Surrogate-model predictions

* NbP (103) [I41md] deposited on C (100) [Fd-3m]: estimated r²SCAN+rVV10 (remark: this method failed a lab check: work of separation) work of separation per unit area 2.88 J/m^2
* F-43m LiZnP(110) on P-43m Cu3NbS4(110): estimated r²SCAN+rVV10 work of separation per unit area 1.02 J/m^2
* PrPt2 (111) [Fd-3m] deposited on AuSn4 (110) [Ccce]: estimated r²SCAN+rVV10 work of separation per unit area 2.48 J/m^2
* Cr2AlC (0001) [P63/mmc] deposited on YP (100) [Fm-3m]: estimated r²SCAN+rVV10 work of separation per unit area 2.83 J/m^2
* RhSi (110) [P213] deposited on Ti2AlC (0001) [P63/mmc]: estimated r²SCAN+rVV10 work of separation per unit area 4.23 J/m^2
* P4/nmm PbClF(001) on R-3m NaHoS2(10-14): estimated r²SCAN+rVV10 work of separation per unit area 0.61 J/m^2
* Co (110) [Fm-3m] deposited on YP (100) [Fm-3m]: estimated r²SCAN+rVV10 work of separation per unit area 2.15 J/m^2
* P42/mnm TaO2(100) on C2/m TaAs2(10-1): estimated r²SCAN+rVV10 work of separation per unit area 0.77 J/m^2
* I4/mmm Pt2Si(101) on R-3m NaHoS2(0001): estimated r²SCAN+rVV10 (remark: this method failed a lab check: work of separation) work of separation per unit area 0.91 J/m^2
* Sn (110) [I41/amd] deposited on Nb (110) [Im-3m]: estimated r²SCAN+rVV10 work of separation per unit area 2.8 J/m^2
* Ag (110) [Fm-3m] deposited on Rb2S3 (110) [Cmc21]: estimated r²SCAN+rVV10 (remark: this method failed a lab check: work of separation) work of separation per unit area 0.55 J/m^2
* P6322 Ni3N(10-11) on Fm-3m Au(111): estimated r²SCAN+rVV10 work of separation per unit area 3.16 J/m^2